Rough figures, taken from calculations and perturbed at random

According to approximate HSE06, H at an interstitial site with the C_O substitutional defect as its nearest neighbour in β-Ga2O3 has a binding energy of the pair in charge state -1 of 2.61 eV. According to approximate HSE06, As substituting for N adjacent to Li occupying one Ga site in wurtzite GaN [P63mc] (remark: As_N–Li_Ga can rearrange into a lower defect) has a transition level above valence band (+1/0) of 0.84 eV. At the approximate HSE06 level, interstitial H in 2H-WS2 shows a transition level above valence band (0/-1) of 1.67 eV. According to approximate HSE06, the In_Si-C_i pair in diamond cubic Si has a binding energy evaluated at the conduction band's bottom of 0.86 eV. According to approximate HSE06, substitutional boron on the silicon sublattice paired with a Si_N substitution in β-Si3N4 (remark: B_Si–Si_N can rearrange into a lower defect) has an energy gain upon B_Si(0) + Si_N(+1) → B_Si–Si_N(+1) of 3.2 eV. According to approximate HSE06, a Lu atom occupying a Hf site next to an O vacancy in monoclinic HfO2 has a location of ε(0/-1) above the valence band edge of 4.77 eV. According to approximate HSE06, Si on B's site next to interstitial H in cubic BAs [F-43m] has a neutral complex dissociation energy of 1.75 eV. According to approximate HSE06, a single Zn vacancy as a nearest neighbour of a single Cu atom replacing Zn in wurtzite ZnO has a ε(-1/-2) measured down from the conduction band edge of 1.78 eV.